Estimates, from a fitted model

For each compound: ML-estimated Poisson ratio; ML-estimated Debye temperature [kelvin]; ML-estimated thermal conductivity κ [W/(m K)]; ML-estimated shear modulus G [GPa]; ML-estimated formation enthalpy [eV/atom]
Ta0.92P0.08N0.99: 0.27 459 18 170 -1.18
Cu5Fe2Cr6Zn3O28: 0.31 394 2.3 33.6 -1.52
Hf0.2Ti0.8C0.95: 0.18 772 34 186 -0.98
Cu2Ga0.06Ge0.94Se3 [Imm2]: 0.27 242 1.7 21.9 -0.31
Ti3Si0.38Ge0.62C2 [P6_3/mmc, hexagonal]: 0.20 730 32 133 -0.90
SiNi2C: 0.30 510 38 88 -0.23
Pr0.94Er0.06 [P63/mmc]: 0.28 154 8 15.4 -0.07
Ti0.9H0.1C0.96: 0.19 944 34 183 -0.88
Ir8Zn41: 0.30 304 16 51 -0.23
ZnP4: 0.25 400 4.8 43.0 -0.23
SbSe2F17: 0.28 170 1.1 5.8 -1.82
LuLiGe: 0.17 327 3.1 55 -0.75
Sn4Na3K2Br13: 0.30 134 0.38 6.4 -1.26
Nd3PO7: 0.30 414 1.6 58 -3.57
Ti9Pt11: 0.36 253 6.7 60 -0.89
Al2Ho2BaO7: 0.25 516 2.9 96 -3.66